Estimates, from a fitted model

# ML-estimated unit-cell parameter a [Å]; ML-estimated Debye θ [K]; ML-estimated formation enthalpy [eV/atom]; ML-estimated average atomic volume [Å³]; ML-estimated volume modulus [gigapascals]
Ca3Li4AlO8 [R-3m], 4.810 610 -2.7 10.92 98
La0.3Nd1.7Ti2O7 [No. 227], 9.81 510 -3.6 12.40 184
Zr2Al0.2Pb0.8C [No. 194], 3.437 370 -0.8 17.94 135
Ir0.22Cr0.78O2 [P42/mnm], 4.575 620 -1.8 9.81 255
Fe1.2Co0.8 [Im-3m], 3.247 480 -0.11 11.75 181
KCl0.13Br0.87 [No. 225], 7.33 180 -2.1 35.4 15.8
TbNaF4 [P-6], 6.155 380 -4.0 12.70 80
Nb3Pd4 [No. 148], 6.57 290 -0.36 15.85 209
BaIr2O2 [No. 139], 4.126 260 -1.2 15.49 138
La0.72Sr0.28CoO3 [No. 167], 5.455 450 -2.5 11.28 152
Na6P4Ca0.15Pb2.85S16 [R3m], 9.89 220 -0.80 23.5 26.2
CoH12 [Fm-3m], 7.26 300 0.16 8.88 6.7
Tm3Bi5O12 [I-43m], 10.53 290 -2.3 15.64 79
YFe3.9Al8.1 [No. 139], 8.82 530 -0.39 14.90 120
Zn2TeS4 [No. 121], 8.11 250 -0.53 22.7 30.2
Co2Cu17 [No. 166], 6.058 350 0.04 11.78 144